At the ML-r2SCAN+rVV10 with HSE06 band edges level, the hexagonal MoP(0001)/cubic CeO2(111) interface (remark: this method failed a lab check) shows a Φ_Bn of 0.75 eV.
At the ML-r2SCAN+rVV10 with HSE06 band edges level, the cubic ScNi2(111)/trigonal SiO2(10-11) interface, coincidence cell 2 (remark: this method failed a lab check) shows a Φ_Bn of 2.45 eV.
According to ML-r2SCAN+rVV10 with HSE06 band edges, the orthorhombic YGe(001)/cubic MgO(100) interface, coincidence cell 2 (remark: this method failed a lab check) has a Φ_Bn of 2.51 eV.
According to ML-r2SCAN+rVV10 with HSE06 band edges, the cubic Nb3Sn(100)/tetragonal MgGeP2(110) interface (remark: this method failed a lab check) has a Φ_Bn of 0.86 eV.
At the ML-r2SCAN+rVV10 with HSE06 band edges level, the cubic Pd(110)/cubic CaTe(100) interface (remark: this method failed a lab check) shows a Φ_Bn of 1.04 eV.
According to ML-r2SCAN+rVV10 with HSE06 band edges, the tetragonal Mo5Si3(110)/SnSe(100) (Pnma) interface (remark: this method failed a lab check) has a Φ_Bn of 0.16 eV.
According to ML-r2SCAN+rVV10 with HSE06 band edges, the cubic LaTe(100)/monoclinic ScAl3N4(010) [wurtzite (11-20)] interface (remark: this method failed a lab check) has a Φ_Bn of 1.70 eV.
At the ML-r2SCAN+rVV10 with HSE06 band edges level, I4/mcm Hf2Si(001) on P-6m2 InSe(0001) (remark: this method failed a lab check) shows a Φ_Bn of 0.61 eV.
At the ML-r2SCAN+rVV10 with HSE06 band edges level, Cmcm ZrSi2(021) on R-3m Sr3P2O8(0001) (remark: this method failed a lab check) shows a Φ_Bn of 4.99 eV.
According to ML-r2SCAN+rVV10 with HSE06 band edges, the tetragonal Ta3B2(111)/tetragonal Ba2SnO4(001) interface (remark: this method failed a lab check) has a Φ_Bn of 0.41 eV.
According to ML-r2SCAN+rVV10 with HSE06 band edges, the orthorhombic NiGe(001)/orthorhombic La3TaO7(110) interface (remark: this method failed a lab check) has a Φ_Bn of 1.89 eV.
According to ML-r2SCAN+rVV10 with HSE06 band edges, the cubic NbC(100)/hexagonal AlN(0001)B interface, coincidence cell 2 (remark: this method failed a lab check) has a Φ_Bn of 2.76 eV.
According to ML-r2SCAN+rVV10 with HSE06 band edges, I4/mcm CuAl2(211) on P41212 TeO2(110) (remark: this method failed a lab check) has a Φ_Bn of 1.62 eV.
According to ML-r2SCAN+rVV10 with HSE06 band edges, the hexagonal Sr(10-11)/trigonal CaZn2P2(0001) interface (remark: this method failed a lab check) has a Φ_Bn of 0.73 eV.
According to ML-r2SCAN+rVV10 with HSE06 band edges, P63/mmc Ti(0001) on P-3m1 HfSe2(0001) (remark: this method failed a lab check) has a Φ_Bn of 0.14 eV.
At the ML-r2SCAN+rVV10 with HSE06 band edges level, the trigonal Ta2N(10-10)/orthorhombic BaCO3(001) interface (remark: this method failed a lab check) shows a Φ_Bn of 1.03 eV.
According to ML-r2SCAN+rVV10 with HSE06 band edges, the trigonal PtSe2(0001)/orthorhombic CaZrO3(010) interface (remark: this method failed a lab check) has a Φ_Bn of 3.62 eV.
According to ML-r2SCAN+rVV10 with HSE06 band edges, the orthorhombic Ta5B6(010)/orthorhombic CaZrO3(010) interface (remark: this method failed a lab check) has a Φ_Bn of 2.09 eV.
At the ML-r2SCAN+rVV10 with HSE06 band edges level, the cubic TbHg(100)/rhombohedral AlF3(11-20) interface (remark: this method failed a lab check; 4f levels left out) shows a Φ_Bn of 2.43 eV.
At the ML-r2SCAN+rVV10 with HSE06 band edges level, Fm-3m Pt(100) on Ia-3 Sc2O3(100) (remark: this method failed a lab check) shows a Φ_Bn of 2.76 eV.
According to ML-r2SCAN+rVV10 with HSE06 band edges, the hexagonal Ho(10-10)/orthorhombic RuAs2(101) interface, coincidence cell 2 (remark: this method failed a lab check; 4f levels left out) has a Φ_Bn of 0.46 eV.
At the ML-r2SCAN+rVV10 with HSE06 band edges level, the tetragonal Sn(110)/orthorhombic SiB3(110) interface (remark: this method failed a lab check) shows a Φ_Bn of 0.95 eV.
According to ML-r2SCAN+rVV10 with HSE06 band edges, the hexagonal WN(10-10)/tetragonal YPO4(110) interface (remark: this method failed a lab check) has a Φ_Bn of 3.73 eV.
According to ML-r2SCAN+rVV10 with HSE06 band edges, Pm-3m SrHg(100) on F-43m TiPtGe(100) (remark: this method failed a lab check) has a Φ_Bn of 0.96 eV.
At the ML-r2SCAN+rVV10 with HSE06 band edges level, the cubic LaPt2(111)/monoclinic V2O5(001) interface (remark: this method failed a lab check) shows a Φ_Bn of 0.22 eV.
According to ML-r2SCAN+rVV10 with HSE06 band edges, the tetragonal MoSi2(110)/cubic HfO2(111) interface (remark: this method failed a lab check) has a Φ_Bn of 1.69 eV.
According to ML-r2SCAN+rVV10 with HSE06 band edges, the cubic LaSe(100)/cubic NaI(100) interface (remark: this method failed a lab check) has a Φ_Bn of 0.45 eV.
At the ML-r2SCAN+rVV10 with HSE06 band edges level, I4/mmm Pt2Si(100) on Pnma YF3(010) (remark: this method failed a lab check) shows a Φ_Bn of 4.30 eV.
At the ML-r2SCAN+rVV10 with HSE06 band edges level, the cubic AuZn(110)/tetragonal SnO2(110) interface (remark: this method failed a lab check) shows a Φ_Bn of -0.21 eV.
According to ML-r2SCAN+rVV10 with HSE06 band edges, the trigonal Ta2C(0001)/orthorhombic MgGeN2(010) interface (remark: this method failed a lab check) has a Φ_Bn of 1.31 eV.
According to ML-r2SCAN+rVV10 with HSE06 band edges, the trigonal HfTe2(0001)/cubic La2O3(110) interface (remark: this method failed a lab check) has a Φ_Bn of 3.89 eV.
At the ML-r2SCAN+rVV10 with HSE06 band edges level, the hexagonal AlB2(10-11)/tetragonal CsN3(110) interface (remark: this method failed a lab check) shows a Φ_Bn of 4.14 eV.